In place of calculations or measurements, all entries below give a machine-learned model's estimate of what the named method would yield. Some random noise has been added.

Note that the estimated DFT (r2SCAN) relaxed work of separation (impurity left on the energetically preferred surface) for Pt(111) bonded to HfO2(-111) (baddeleyite structure) with O at 13.7 atoms per nm² in between (remark: not checked against measurements) is 0.8 J/m².
For the Cr(110)/KCl(110) (rock salt structure) interface after the addition of Mn at a coverage of 1/3 ML (remark: not checked against measurements), the work of separation at the estimated DFT (r2SCAN) level of theory is 0.5 J/m².
For reference, the estimated hybrid DFT (HSE06) attachment energy (one extra neutral interstitial joining a neutral cluster, positive if bound) for the complex formed when interstitial Zr joins a vacancy with three Al on neighbouring lattice sites in diamond cubic Si (Fd-3m) is about 1.7 eV.
In the estimated DFT (r2SCAN) description of the Ag(111)/Ti-terminated Ti2AlC(0001) (211 MAX structure) interface after the addition of S impurities at 3.1e14 cm⁻² (remark: not checked against measurements), the work of separation (relaxed separated slabs minus the joined interface, per unit area, with the impurity on its preferred side) is 1.7 J/m².
The entry for Pd_i-Ni_i in diamond cubic elemental silicon records the estimated hybrid DFT (HSE06) pair binding energy (neutral defects, energy cost of separating the pair) as 1.35 eV.
For the C_Si substitutional defect at the TiAl2/Si(111) interface (remark: an idealized interface), the interfacial segregation energy at the estimated DFT (r2SCAN) level of theory is -1.6 eV.
The segregation energy (minimum dopant energy over interface sites minus its energy within the semiconductor) for one Ti atom in an interstitial position at the buried interface of Ti2In5-covered Si(111) (remark: an idealized interface), according to estimated DFT (r2SCAN), is about -1.2 eV.
Note that the estimated hybrid DFT (HSE06) binding energy (positive if they attract) (between neutral defects) for a Mo(i)-S(i) pair in 4H-SiC is 3.7 eV.
With estimated DFT (r2SCAN), the impurity-modified work of separation for Ir(111) in contact with Pd2Si(0001) (Fe2P structure) across an interface containing 12.9 S atoms per square nanometre (remark: not checked against measurements) is about 1.2 J/m².
The pairing energy (neutral pair from neutral constituents, > 0 is attractive) obtained with estimated hybrid DFT (HSE06) for interstitial Cr next to interstitial Pt in diamond-cubic Ge (Fd-3m) is 1.13 eV.
The estimated r2SCAN+rVV10 data give the impurity-modified work of separation for the In(101)/ZrO2(001) (tetragonal zirconia structure) interface after the addition of 4.8e14 atoms/cm² of Cl (remark: this method failed a lab check: a work of adhesion's change between two substrates) as about 0.5 J/m².
Estimated binding energy (positive if they attract) (between neutral defects) for the Na-Pd pair (Na_{Si}–Pd_{Si}) in diamond cubic Si (estimated hybrid DFT (HSE06)): 1.9 eV.
According to estimated hybrid DFT (HSE06), the E_b (neutral defects, positive means attraction) for Mo on Si's site next to interstitial Ni in diamond cubic Si (Fd-3m) equals 1.7 eV.
In this work, the work of separation (relaxed separated slabs minus the joined interface, per unit area, with the impurity on its preferred side) for the Ag(111)-on-HfO2(101) (tetragonal zirconia structure) interface carrying F at a dose of 8.9e14 cm^-2 (remark: not checked against measurements) at the estimated DFT (r2SCAN) level is 1.2 J/m².
Here the relaxed film-substrate work of separation for Re(0001) deposited over Cr at an areal density of 8.2 nm^-2 on MgWO4(-111) (wolframite structure) (remark: this method failed a lab check: a work of adhesion's change between two substrates) is given by estimated r2SCAN+rVV10 as 1.7 J/m².
